ML-r²SCAN+rVV10 gives AlPdP2 (Cmcm) a DOS at EF of 0.255 per eV per atom.
ML-r2SCAN predicts that Ho2Si2RuPt (P3c1) has an ε2 at 633 nm of 17.8.
ML-r2SCAN predicts that YAl2Ag2Ge2Au (Cmmm) has an rms band velocity at the Fermi level of 7.9 ×10⁵ m/s.
ML-r²SCAN+rVV10 predicts that K2BaCaI6 (R-3c) has an E(VB) − E(VB−1) of 0.006 eV.